Note: every value here is a machine-learned estimate of the named method's result; none was calculated or measured. Some random noise has been added.

Question: For interstitial Al as a nearest neighbour of Fe at a site normally held by W in bulk 2H-WS2 (remark: all defects neutral), what is the binding energy in ML-HSE06? Answer: 2.14 eV.
In the case of the first-neighbour pair formed by the Br_O substitutional defect and C at a site normally held by O in monoclinic HfO2, the complex binding energy (sum of the two neutral formation energies minus that of the neutral pair) from ML-HSE06 is 4.46 eV.
Within the ML-r2SCAN+rVV10 approximation, the relaxed separation work (lower of the values for leaving the impurity on the film or on the substrate) for the Tl(0001)-on-ζ-Fe2N-type W2C(101) interface carrying 4.7 atoms of B per square nanometre (remark: this method has passed no lab check, and failed one on pairs that react) takes the value 1.5 J/m².
With the ML-HSE06 functional, the trapping energy (energy released when the neutral cluster binds one more neutral interstitial) for the B interstitial trapped by the vacancy-dopant cluster Se2V in silicon works out to 3.7 eV.
With exchange and correlation described by ML-r2SCAN, the best-site segregation energy for the Ge_Si substitutional defect at the Si(001) face beneath a layer of ScCu (remark: an idealized interface) is 0.0 eV.
Going by ML-HSE06, the neutral-pair binding energy (positive when the pair is more stable than its separate neutral parts) for zinc-blende ZnSe containing an interstitial Nb atom and the Pd_Zn substitutional defect as nearest neighbours should be 3.3 eV.
ML-r2SCAN puts the relaxed work of separation for the interface between Ag(111) and Ti-ended Ti2SC(0001) (211 MAX structure) containing Mg at a coverage of 0.56 ML (remark: not checked against measurements) at 2.1 J/m2.
The defect binding energy (pair and separate parts all uncharged, positive means bound) that ML-HSE06 assigns to a single Nb interstitial and Cr substituting for Si on neighbouring sites in silicon is about 2.7 eV.
As for an overlayer of V(110) on ZrO2(110) (polar orthorhombic hafnia structure) with 8.1e14 atoms/cm² of Mg at the buried interface (remark: this method failed a lab check: a work of adhesion's change between two substrates), the separation energy per unit area (after relaxation, impurity kept on the side that minimizes the energy) with ML-r2SCAN+rVV10 comes out at 1.6 J/m².
